NbSc$_2$Zn [P4/mmm, No. 123] was studied in ML-r²SCAN, where its elastic constant C$_{33}$ equals 113 GPa.

Within ML-r²SCAN+rVV10, Ge$_2$SbSe$_3$Y$_6$ [C2/m, No. 12] is found to have an intensity reflection coefficient at 650 nm of 36.6 %.

LaPS$_4$ [P-42c, No. 112] was studied in ML-rev-vdW-DF2, where its ρ equals 3.23 g/cm3.

B$_2$ScSrZn$_2$ [P-3m1, No. 164] was studied in ML-r²SCAN, where its elastic modulus equals 131 GPa.

Within ML-r²SCAN, Bi$_5$Ga$_2$Mg$_5$ [R3, No. 146] is found to have an imaginary dielectric function ε$_2$ (interband only) at 1.5 eV of 19.8.

Within ML-r²SCAN, ZrNiAl-type AlHoPd is found to have an ω$_p$,max of 5.28 eV.

Within ML-r²SCAN, Ta8Ru [Immm] is found to have a lowest plasmon energy ħω_pl of 23.6 eV.

Within ML-r²SCAN+U and HSE06, Ge$_4$La$_4$O$_{22}$V$_5$ [P-1, No. 2] is found to have a birefringence Δn of 0.289.

Within ML-r²SCAN, Cr$_4$Hf [C2/m, No. 12] is found to have a volume-normalized absorption cross section of a small nanosphere in water (400–700 nm) of 10.3 μm²/μm³.

Within ML-r²SCAN, InAl(BO3)2 [R-3] (at 300 K) is found to have a heat-capacity-weighted phonon–phonon linewidth in per cent of frequency of 0.83.

Mg$_4$Ni$_3$ [C2/m, No. 12] was studied in ML-r²SCAN, where its imaginary dielectric function ε$_2$ (interband only) at 5 eV equals 4.32.

CrMnN$_3$Sn [Immm, No. 71] was studied in ML-r²SCAN, where its density of states at the Fermi level equals 0.215 per eV per atom.